## P7 Pt12 Zr2 in P-6, no. 174, Pt/Zr site exchange, charge: 0
ML-r²SCAN results
energy to exchange two nearby atoms: 1.85 eV

## Ca2 N1 Pt1 Ru1 in P4/mmm, no. 123, neutral nitrogen vacancy (VN), N-rich
ML-r²SCAN results
formation energy: 3.06 eV

## O9 Te2 V2(001) surface in P21/c, no. 14
ML-r²SCAN results
ionization potential: 7.69 eV

## Cu1 In1 S4 Zn2 in I-42m, no. 121
ML-HSE06 results
electronic permittivity: 5.78

## La3Ga3Cr2O12 in Ia-3d
ML-r2SCAN+U results
estimated band gap: 3.15 eV

## ML BiOBr/Rh(100) interface
ML-r2SCAN+rVV10 results
unrelaxed work of separation: 0.76 J/m²

## As1 O12 Se4 V1 in P21/c, no. 14
ML-r²SCAN results
hole mass: 18.2 m_e

## junction between In0.125Al0.75Ga0.125As and In0.4375Ga0.5625P, coherently strained to (001)-oriented AlP0.75Sb0.25
ML-HSE06 + SOC results
remark: this method failed a lab check
electron barrier from the first layer into the second: 0.02 eV

## Cu3 Se4 Si1 in I-42m, no. 121
ML-HSE06 results
estimated band gap: 0.00 eV

## Co2 Ir1 in C2/m, no. 12
ML-r²SCAN results
estimated band gap: 0.00 eV

## Br1 Cu1 O2 Sr2 in R-3m, no. 166, bromine vacancy (VBr)
ML-r2SCAN with HSE06 band edges results
remark: further charges may be stable
transition level above valence band (+1/0): 2.81 eV

## Fe3 Se2(0001) surface in P-3m1, no. 164
ML-rev-vdW-DF2 results
surface energy: 0.18 J/m²

## CaCe2PN5 in I4/mcm
ML-HSE06 results
estimated band gap: 1.50 eV

## Ag1 Ca1 Te2(10-14) surface in R-3m, no. 166
ML-r2SCAN+rVV10 results
work function: 4.99 eV

## Lu2 S1 Se2(013) surface in Immm, no. 71
ML-r2SCAN+rVV10 results
surface energy: 0.65 J/m²

## CuZn/Si(110), with segregated Ba
ML-r2SCAN with HSE06 band edges results
remark: this method failed a lab check
electron barrier: 0.53 eV